Values estimated by a neural network for real and hypothetical materials (not simulated directly):

ML-r²SCAN with HSE06's shift predicts that Ta2O5–HfO2–Al2O3 glass (40 mol% Ta2O5, 51.9 mol% HfO2, 8.1 mol% Al2O3) (remark: a learned potential made the glass; this method failed a lab check) has a predicted Tauc gap of 4.83 eV.

ML-r²SCANh predicts that MgBe9SiSn9As20 (P1) has an electronic permittivity of 10.5.

ML-r²SCAN gives Ga3CuAg3 (P-1, #2) a shear modulus of 24.6 GPa.

ML-r²SCAN+rVV10 gives lanthanum monosulfide (100) on PdHg(110) (remark: this method failed a lab check) a work of separation of 1.71 J/m².

ML-r²SCAN+rVV10 with HSE06 band edges gives a lead(111) coating on magnesium titanate (0001) an electron barrier of 1.84 eV.

ML-r²SCAN+rVV10 predicts that Ti(0001) on La2SiO5(−101) (X1 oxyorthosilicate structure) (remark: this method failed a lab check) has a work of separation of 1.86 J/m².

ML-r²SCAN predicts that La2ScTiGe6 (P4/mmm, #123) has an energy of formation of -0.66 eV/atom.

ML-r²SCAN with HSE06 band edges predicts that RhO2 on 6H-SiC(000-1) (remark: this method failed a lab check) has an electron barrier of 1.98 eV.

ML-r²SCAN gives Bi2MgOsO6 (P21/c, #14) a mean electron mass of 3.9 m_e.

ML-r²SCAN predicts that Ba2MgTeO6 (Fm-3m) has a static permittivity of 14.0.

ML-r²SCAN+rVV10 gives zirconium dihydride (101) on tungsten diselenide (0001) (remark: this method failed a lab check) a work of separation of 0.52 J/m².

ML-r²SCAN predicts that Y2TeSClF (C2/m) has a bulk modulus of 45.7 GPa.

ML-r²SCAN gives IrCuZnGa (F-43m) an energy of formation of -0.24 eV/atom.

ML-r²SCAN predicts that glassy Ni48Ta22W6P24 (at.%) (remark: a learned potential made the glass) has a density of 11.19 g/cm³.

ML-r²SCAN+rVV10 predicts that Te12H11NO4 (P-1, #2) has an energy of formation of -0.42 eV/atom.

ML-r²SCAN gives Ni2Sr3Pd (Cmmm, #65) a predicted band gap of 0.00 eV.

an ML model of the study of adsorption in HSE06 (starting from r²SCAN's structures) predicts that a (201) slab of iron trialuminide (FeAl3) (Cmmm, #65) has an adsorption energy of CO by HSE06 of -1.79 eV.

ML-r²SCAN predicts that Zr95N5 glass (at.%, 2.503 g/cc) (remark: a learned potential made the glass) has a static dielectric constant of 17.4.

ML-r²SCAN+rVV10 with HSE06 band edges predicts that monolayer PtTe2 on TiTe2 (remark: this method failed a lab check) has an electron barrier of 0.84 eV.

ML-r²SCAN predicts that Dy3B6Ru4Rh2C3 (I4/mmm) has a shear modulus of 86 GPa.

ML-r²SCAN with HSE06 band edges predicts that HfZn2 on AlGaN2(0001) (remark: this method failed a lab check) has an electron barrier of 0.87 eV.

ML-r²SCAN predicts that a neutral O monovacancy (v_O) in Bi24V2O41 (P222, #16) (O-rich growth conditions) has a defect formation energy of 2.82 eV.

ML-r²SCAN predicts that a (103) slab of TiNi15Si4 (P4/mmm, #123) has an adsorption energy of O by r2SCAN of -1.26 eV.

ML-r²SCAN gives Cu2Ag4Pt6Au5 (P4mm, #99) a phonon-limited resistivity at 300 K of 5.8 μΩ cm.